Read every value below as a machine-learned estimate of what the stated method would give, not as a calculation or measurement. Some random noise has been added.

This section concerns an interface between Sr and Si(110) containing an extra Co atom between lattice sites (remark: an idealized interface), whose bulk-to-interface segregation energy in ML-predicted r2SCAN is -1.9 eV.
For the relaxed film-substrate work of separation for K(110) on TaN-ended tungsten carbide-type TaN(10-11) with Al at 3.2 atoms per nm² between them (remark: this method has passed no lab check, and failed one on pairs that react), the ML-predicted r2SCAN+rVV10 value is 1.2 J/m2.
Turning to the nearest-neighbour configuration of one N atom in an interstitial position and an extra Fe atom between lattice sites in hafnon, HfSiO4, the ML-predicted HSE06 pair binding energy (neutral charge states, negative if unbound) amounts to 5.3 eV.
According to ML-predicted r2SCAN, the film-substrate work of separation (including relaxation, with the impurity remaining on the surface where it is more stable) for an interface holding Mn at an areal density of 2.6 nm^-2 between Cu(111) and Sc-ended ScB2(0001) (aluminium diboride structure) (remark: not checked against measurements) equals 3.4 J/m2.
Note that the ML-predicted HSE06 complex binding energy (sum of the two neutral formation energies minus that of the neutral pair) for the Al-on-Ge substitution adjacent to Mn occupying one Ge site in SiGe, ordered as zinc blende (the real alloy is random) is about 0.3 eV.
Turning to the Fe(110)/PtCoO2(11-20) (delafossite structure) boundary decorated with 0.38 ML of Si (remark: not checked against measurements), the ML-predicted r2SCAN relaxed film-substrate work of separation amounts to 2.6 J/m².
